Machine-learning estimates, not calculations

formula	theory	remark	work of separation [J/m²]
CsHgF₃(110) (Pm-3m) on KCl(100) (Fm-3m)	surrogate r2SCAN+rVV10	-	0.3
Fm-3m Co2MnSn(110) on I41/amd Mo2N(001)	surrogate r2SCAN+rVV10	-	3.4
Mo₂N(101) (I4₁/amd) on RbNdSe₂(10-14) (R-3m)	surrogate r2SCAN+rVV10	this method failed a lab check: work of separation	1.7
V₃S(100) (I-42m) on LaSb(100) (Fm-3m)	surrogate r2SCAN+rVV10	-	2.2
RuAl(110)/Ta₂C(01−12) stack	surrogate r2SCAN+rVV10	this method has passed no lab check, and failed one on pairs that react	4
P6/mmm SrPd5(0001) on Im-3m Mo(100)	surrogate r2SCAN+rVV10	-	4.6
LaCu₂(0001) (P6/mmm) on YB₂(10-11) (P6/mmm)	surrogate r2SCAN+rVV10	-	2.7
ZrC(100) (Fm-3m) on SrCO₃(101) (Pnma)	surrogate r2SCAN+rVV10	this method failed a lab check: work of separation	0.7